Surrogate-model predictions for materials that may not exist:

When amorphous Y0.57Ge0.43O1.1N0.41 is calculated with ML-r²SCAN (remark: a learned potential made the glass), the predicted gap with tail states is 3.13 eV. When amorphous SiO2–MgO (88 mol% SiO2, 12 mol% MgO) is calculated with ML-HSE (remark: a learned potential made the glass), the predicted gap with tail states is 5.84 eV. When amorphous As18Ga18Te30S34 is calculated with ML-HSE (remark: a learned potential made the glass), the predicted gap without tail states is 1.66 eV. When amorphous SiO2–SrO–TiO2 (74 mol% SiO2, 22 mol% SrO, 4 mol% TiO2) is calculated with ML-r²SCAN (remark: a learned potential made the glass), the predicted gap with tail states is 3.54 eV.